## In(001)–1L Bi2Te3 interface
ML-r2SCAN+rVV10 with HSE06 band edges results
remark: this method failed a lab check
Schottky barrier height for electrons: -0.75 eV

## HfTiRh intermetallic (P-62m)
ML-r2SCAN meta-GGA results
Drude plasma energy ħΩ_p: 2.59 eV

## CaB2O4(101) (Pbcn)/Cu2O(110) (Pn-3m)
ML-r2SCAN+rVV10 with HSE06 band edges results
VBM of CaB2O4 relative to Cu2O: -3.60 eV

## AlxGa1−xP (x = 0.1875)/InSb1−xPx (x = 0.25) heterojunction on a (110) GaAs substrate
ML-HSE06 with spin–orbit coupling results
remark: this method failed a lab check
CBM of InSb0.75P0.25 relative to Al0.1875Ga0.8125P: -0.59 eV

## ZrNb4Ir5 intermetallic (P4/mmm)
ML-r2SCAN meta-GGA results
Drude plasma energy ħΩ_p: 6.80 eV

## TiSb2(110) (I4/mcm)/BaO(100) (Fm-3m) interface
ML-r2SCAN+rVV10 with HSE06 band edges results
remark: this method failed a lab check
Schottky barrier height for electrons: 0.68 eV

## (0001) KTh2TeSe2 surface (P-3m1)
ML-r2SCAN meta-GGA results
vacuum work function: 1.52 eV

## non-crystalline scandium silicon lanthanum oxide (Si/(Sc+Si+La) = 0.34, La/(Sc+Si+La) = 0.08)
ML-r2SCAN meta-GGA results
remark: a learned potential made the glass
formation energy per atom (ΔEf): -3.41 eV/atom

## YGa on CdZnTe2(110)
ML-r2SCAN meta-GGA results
γ_int: -0.56 J m-2

## P63/mmc Hf(0001) on F-43m YPtSb(110)
ML-r2SCAN+rVV10 with HSE06 band edges results
remark: this method failed a lab check
Schottky barrier height for electrons: 0.61 eV

## non-crystalline Si-S-Sb (26 at.% S and 23 at.% Sb, balance Si)
ML-r2SCAN+rVV10 results
remark: a learned potential made the glass
formation energy per atom (E_form): -0.08 eV/atom

## InSiP3 (Pnma), Sn on P's site, in the growth that favours it most
ML-r2SCAN with HSE06 band edges results
remark: further charges may be stable
formation energy with the Fermi level at midgap: 1.29 eV

## non-crystalline Sb-Te-Se-Ge (25 at.% Te, 22 at.% Se and 14 at.% Ge, balance Sb)
ML-r2SCAN+rVV10 results
remark: a learned potential made the glass
mass density (ρ): 5.57 g/cm^3

## Sr8In3SbMoRu3O24 (P1), (001) surface
ML-r2SCAN meta-GGA results
VBM depth below vacuum: 3.77 eV

## ScSe on ZnTe(001)
ML-r2SCAN meta-GGA results
γ_int: -0.20 J m-2

## non-crystalline lanthanum zirconium aluminum oxide (La0.77Zr0.18Al0.05O1.59)
ML-r2SCAN with HSE06's shift results
remark: a learned potential made the glass; this method failed a lab check
estimated Tauc bandgap Eg: 5.08 eV